P63/mmc Al5C3N(0001) on I-42d AgGaTe2(110); ML-r2SCAN+rVV10 (remark: this method failed a lab check); work of separation 0.4 J/m²
Al(110)/ScN(100) interface; ML-r2SCAN+rVV10 (remark: this method failed a lab check); work of separation 1.4 J/m²
Ba3Nb2O8(01-12)/monoclinic Ga2O3(100) interface; ML-r2SCAN+rVV10 (remark: this method failed a lab check); work of separation 0.8 J/m²
ErSb(100)/NaMgAs(001) interface; ML-r2SCAN+rVV10 (remark: this method failed a lab check); work of separation 0.5 J/m²
BP(110)/AlInN2(100) [wurtzite (11-20)] interface; ML-r2SCAN+rVV10 (remark: this method failed a lab check); work of separation 2.2 J/m²
LiI(100)/BaSnO3(110) interface; ML-r2SCAN+rVV10 (remark: this method failed a lab check); work of separation 0.8 J/m²
TaO2(100)/PdGa(110) interface; ML-r2SCAN+rVV10 (remark: this method failed a lab check); work of separation 1.0 J/m²
NaBr(110)/MgTe2O5(110) interface, fit 2; ML-r2SCAN+rVV10 (remark: this method failed a lab check); work of separation 0.5 J/m²
AlF3(10-14)/RbN3(112) interface; ML-r2SCAN+rVV10 (remark: this method failed a lab check); work of separation 0.9 J/m²
InGaP2(100) [zincblende (110)]/Mg2GeO4(110) interface; ML-r2SCAN+rVV10 (remark: this method failed a lab check); work of separation 1.6 J/m²
Si(110)/Mo2N(100) interface, fit 2; ML-r2SCAN+rVV10 (remark: this method failed a lab check); work of separation 2.8 J/m²
Rh(111)/ZrGe2(010) interface; ML-r2SCAN+rVV10 (remark: this method failed a lab check); work of separation 4.6 J/m²
TiAl(001)/RuO2(110) interface; ML-r2SCAN+rVV10 (remark: this method failed a lab check); work of separation 6.3 J/m²
Pm-3m ZrRh3(111) on I4/mmm Y2BiO2(001), fit 2; ML-r2SCAN+rVV10 (remark: this method failed a lab check); work of separation 3.4 J/m²
ZrIr3(110)/hexagonal MoTe2(0001) interface; ML-r2SCAN+rVV10 (remark: this method failed a lab check); work of separation 1.8 J/m²
hexagonal C(0001)/ZnAl2S4(110) interface, fit 2; ML-r2SCAN+rVV10 (remark: this method failed a lab check); work of separation 0.2 J/m²
CoPt(001)/CuGaS2(110) interface; ML-r2SCAN+rVV10 (remark: this method failed a lab check); work of separation 2.1 J/m²
Li3NbO4(100)/tetragonal BaTiO3(110) interface; ML-r2SCAN+rVV10 (remark: this method failed a lab check); work of separation 0.8 J/m²
Re(0001)/Ho(0001) interface, fit 3; ML-r2SCAN+rVV10 (remark: this method failed a lab check); work of separation 3.8 J/m²
Ag2ZnSnS4(103)/CuAlS2(101) interface; ML-r2SCAN+rVV10 (remark: this method failed a lab check); work of separation 1.0 J/m²
RuSi(110)/Ba2ZnAs2(110) interface; ML-r2SCAN+rVV10 (remark: this method failed a lab check); work of separation 1.4 J/m²
TiCoSb(110)/RbDyO2(0001) interface, fit 2; ML-r2SCAN+rVV10 (remark: this method failed a lab check); work of separation 0.3 J/m²
ZrC(100)/LaOS(201) interface; ML-r2SCAN+rVV10 (remark: this method failed a lab check); work of separation 1.1 J/m²
KNdTe2(0001)/RuAl2(001) interface; ML-r2SCAN+rVV10 (remark: this method failed a lab check); work of separation 0.3 J/m²